Crystal & Symmetry & Functional & Remark & Estimated band gap [eV] \\
\hline
Cu$_4$Se$_3$Te & No. 121 & ML-HSE & - & 0.00 \\
NaP$_3$ & No. 20 & ML-HSE06 with spin-orbit coupling & - & 2.07 \\
Cu$_2$Cr$_6$Sr$_3$O$_{13}$ & No. 59 & an ML model of an optimally tuned hybrid with spin-orbit coupling & - & 3.17 \\
Sr3Al2P4 & I-42m & ML-HSE & - & 1.92 \\
Ba4InRu3O12 & C2/m & ML-HSE & - & 1.49 \\
TiCd$_2$Se$_4$ & No. 148 & ML-HSE & - & 2.04 \\
BaSi$_2$Ge$_2$As$_3$ & No. 166 & ML-HSE & - & 0.14 \\
TeS3 & P3121 & ML-HSE06 with spin-orbit coupling & - & 1.91 \\
Co$_2$Sr$_3$Te$_2$O$_{12}$ & No. 1 & ML-HSE & - & 2.82 \\
BeNd$_2$SrO$_5$ & No. 143 & ML-HSE & 4f levels left out & 5.20 \\
SiSn$_3$Se$_4$O$_4$ & No. 164 & ML-HSE & - & 1.35 \\
CsCaGeTe3 & P-31m & ML-HSE & - & 1.90 \\
Ge18H19NO & P-1 & ML-HSE & - & 1.91 \\
ZrHfO$_2$ & No. 71 & ML-HSE & - & 0.00 \\
WZr$_7$N$_8$ & No. 225 & ML-HSE & - & 0.00 \\
Rb2AuCl & R-3m & ML-HSE & - & 3.47 \\
Be$_4$SiGeTe$_2$Se$_6$ & No. 186 & an ML model of an optimally tuned hybrid with spin-orbit coupling & - & 1.34 \\
AlAgSi$_2$As$_4$ & No. 82 & ML-HSEsol & - & 1.45 \\
MnCa$_2$F$_6$ & No. 164 & ML-HSE & - & 6.02 \\
Ta$_2$Mo$_4$O$_{17}$ & No. 2 & ML-HSE & - & 3.23 \\
HgCaCs$_2$Cl$_6$ & No. 2 & ML-HSE & - & 3.98 \\
UY$_2$O$_6$ & No. 13 & ML-HSE & - & 3.39 \\
TiPtGa6 & P4/mmm & ML-HSE & - & 0.00 \\
Cd$_4$BeCaSiTe$_8$ & No. 41 & ML-G0W0 with spin-orbit coupling & - & 2.08 \\